At the ML-r2SCAN level, Ga$_3$Rh$_2$Sr$_2$ in C2/m, monoclinic shows a K$_0$ of 72 GPa.
At the ML-r2SCAN+rVV10 level, NbCu3Sn36Te4Au18 in P321 shows a K$_0$ of 73 GPa.
According to ML-r2SCAN+U, GaCr$_2$YO$_6$ in R3, rhombohedral has a K$_0$ of 203 GPa.
According to ML-r2SCAN, BaGd2MgO5 in P4/mbm has a K$_0$ of 131 GPa.
According to ML-r2SCAN+rVV10, Ti$_5$Cs$_4$O$_{12}$ in P$\bar{3}$m1, trigonal has a K$_0$ of 65 GPa.
At the ML-r2SCAN+rVV10 level, SmCeO3 in Pnma shows a K$_0$ of 138 GPa.
According to ML-r2SCAN, La3Ta3Au4 in P4/mmm has a K$_0$ of 97 GPa.
According to ML-r2SCAN, SnTaH in P$\bar{6}$m2, hexagonal has a K$_0$ of 142 GPa.